Surrogate-model predictions for known or invented materials:

When BL SiAs is calculated with ML-r2SCAN+rVV10 (remark: this method failed a lab check), the W_sep is 0.26 J/m2.
We ran ML-r2SCAN+rVV10 on BL SiAs2 (remark: this method failed a lab check) and found that its W_sep is 0.29 J/m2.